| Formula | Method | Remark | n-type barrier height [eV] |
|---|---|---|---|
| Cd(0001) in contact with β-gallia-structured Al2O3(100) | ML-r2SCAN+rVV10 with HSE06 band edges | - | 2.41 |
| VZn3/SiGe(110) | ML-r2SCAN with HSE06 band edges | this method failed a lab check | 0.67 |